Surrogate-model predictions

MgO<sub>2</sub>H<sub>2</sub>(0001) grown on ZnSb(100) was studied in ML-estimated r2SCAN+rVV10, where its W<sub>sep</sub> equals 0.2 J m-2.
Within ML-estimated r2SCAN+rVV10, F-43m GaP(100) on I-42m Cu2HgGeS4(001) is found to have a W<sub>sep</sub> of 1.3 J m-2.
IrGe(101) grown on InSe(0001) [P6<sub>3</sub>/mmc] was studied in ML-estimated r2SCAN+rVV10 (remark: this method failed a lab check: work of separation), where its W<sub>sep</sub> equals 0.4 J m-2.
CuAu(001) grown on Pd<sub>13</sub>Te<sub>3</sub>(100) was studied in ML-estimated r2SCAN+rVV10, where its W<sub>sep</sub> equals 3.4 J m-2.